crystalline V3MoC4 on an amorphous Al2O3 substrate, interfacial oxygen 7 nm⁻² by ML-r²SCAN (remark: a learned potential made the glass) -> ideal work of separation with unrelaxed surfaces 2.01 J/m2
Ru3Ta on an amorphous Al2O3 substrate by ML-r²SCAN (remark: a learned potential made the glass) -> ideal work of separation with unrelaxed surfaces 1.98 J/m2
Al3Ta on an amorphous ZrO2 substrate, interfacial oxygen 7 nm⁻² by ML-r²SCAN (remark: a learned potential made the glass) -> ideal work of separation with unrelaxed surfaces 2.83 J/m2
Nb3Sc on an amorphous ZrO2 substrate by ML-r²SCAN (remark: a learned potential made the glass) -> ideal work of separation with unrelaxed surfaces 4.14 J/m2
Os3Ni on amorphous HfSiO4 by ML-r²SCAN (remark: a learned potential made the glass) -> ideal work of separation with unrelaxed surfaces 1.10 J/m2
crystalline Zr3Co on an amorphous ZrO2 substrate, interfacial oxygen 7 nm⁻² by ML-r²SCAN (remark: a learned potential made the glass) -> ideal work of separation with unrelaxed surfaces 3.54 J/m2
crystalline MoTiC2 on an amorphous SiO2 substrate by ML-r²SCAN (remark: a learned potential made the glass) -> ideal work of separation with unrelaxed surfaces 0.59 J/m2
Zn3Ba on an amorphous ZrO2 substrate by ML-r²SCAN (remark: a learned potential made the glass) -> ideal work of separation with unrelaxed surfaces 1.89 J/m2
Ta3Ir on an amorphous SiO2 substrate by ML-r²SCAN (remark: a learned potential made the glass) -> ideal work of separation with unrelaxed surfaces 2.25 J/m2
Sb3Hf on an amorphous HfSiO4 substrate by ML-r²SCAN (remark: a learned potential made the glass) -> ideal work of separation with unrelaxed surfaces 0.44 J/m2
PtZr on an amorphous Al2O3 substrate, interfacial oxygen 4.5 nm⁻² by ML-r²SCAN (remark: a learned potential made the glass) -> ideal work of separation with unrelaxed surfaces 3.27 J/m2
NiRe on an amorphous ZrO2 substrate by ML-r²SCAN (remark: a learned potential made the glass) -> ideal work of separation with unrelaxed surfaces 2.26 J/m2
NiHf on an amorphous SiO2 substrate by ML-r²SCAN (remark: a learned potential made the glass) -> ideal work of separation with unrelaxed surfaces 2.25 J/m2
Pd3Si on an amorphous ZrO2 substrate by ML-r²SCAN (remark: a learned potential made the glass) -> ideal work of separation with unrelaxed surfaces 0.99 J/m2
Zr3Mg on an amorphous ZrO2 substrate by ML-r²SCAN (remark: a learned potential made the glass) -> ideal work of separation with unrelaxed surfaces 3.18 J/m2
crystalline Y3HfC4 on an amorphous ZrO2 substrate, interfacial oxygen 4.5 nm⁻² by ML-r²SCAN (remark: a learned potential made the glass) -> ideal work of separation with unrelaxed surfaces 4.01 J/m2